Q: What does ML-r2SCAN meta-GGA give for orthorhombic Sc3Zr2Zn3 (Immm)?
A: The intrinsic resistivity at 300 K is 61 uOhm cm.

Q: What does an ML model of a dielectric-dependent hybrid with spin–orbit coupling give for the junction between PbSnO3 and YSc0.5Lu0.5O3 on a (001) SrTiO3 substrate (remark: this method failed a lab check)?
A: The band offset CBM(YSc0.5Lu0.5O3) − CBM(PbSnO3) is 3.4 eV.

Task: estimate the ML-r²SCAN+rVV10 result for glassy Ge26Sb38Se36 (remark: a learned potential made the glass).
Answer: tensile modulus 30 GPa

Task: estimate the ML-r2SCAN meta-GGA result for glassy (In2O3)0.554(SiO2)0.347(Ga2O3)0.099 (remark: a learned potential made the glass).
Answer: static dielectric constant ε0 13

Q: What does ML-r2SCAN meta-GGA give for Sc in Ti at 500 K?
A: The segregation free energy at grain boundaries (ΔF_seg) is -0.1 eV.

Q: What does ML-r2SCAN meta-GGA give for tetragonal Co2SnPbSe2O2 (P4/nmm)?
A: The modulus of rigidity is 24 GPa.

Q: What does ML-HSE06 hybrid DFT give for rhombohedral germanium carbide (R3m)?
A: The estimated band gap is 2.6 eV.

Q: What does ML-r²SCAN with HSE06 band edges give for IrSn2 on Si(001), with segregated Te (remark: this method failed a lab check)?
A: The n-type SBH is 0.5 eV.

Task: estimate the ML-r2SCAN meta-GGA result for the (110) surface plane of tetragonal PbScO2F (P4mm).
Answer: ionization potential (IP) 5.7 eV

Q: What does ML-r²SCAN+rVV10 give for the (010) surface plane of orthorhombic Nb3Te2Se4 (Amm2)?
A: The specific surface energy is 0.3 J/m².

Q: What does ML-r2SCAN meta-GGA give for the (2-1-13) surface plane of rhombohedral AcLaTa6O18 (R-3)?
A: The ionization potential (IP) is 6.9 eV.

Task: estimate the ML-r²SCAN+rVV10 result for melt-quenched amorphous 73.5Al2O3·23HfO2·3.5Ta2O5 (remark: a learned potential made the glass).
Answer: tensile modulus 159 GPa